Estimates, from a fitted model

ML-estimated volume per atom [Å³]:
CdAsH8C6BrO3 (No. 15): 12.18
C2O4S: 14.57
BrLiO4: 12.71
Al2O24Si3Te3Y12: 14.64
Cr4H8N2O13 (No. 2): 9.54
GaNa3Se3: 25.5
Cl2NiO5Se: 16.15
Li3O: 10.28
Rb3W2Br9 (P63/mmc): 31.5
Eu2Li2O10Ti3: 11.25
CrFe2O9Pb2: 14.10
Ga2O16P4Pb3: 13.16
Ba2CrSbSe5: 27.8
Ba8Cr3O9 (No. 14): 20.6
FeP3H18C6S6O6: 12.61
Hg2Cu2Si3H4O12: 11.31
InIrPr: 22.3
B5Er2F21: 13.30
Rb13NaMn2Te9: 42.7
V4Cu2O7: 10.47
Sr0.425Ca0.0668La0.5Cd0.0083FeO3: 11.84
Mn0.598Zn0.052Ge1.07Bi1.99Te5: 30.3
Br3FeNa: 26.5
As2H8N2C5O7: 10.49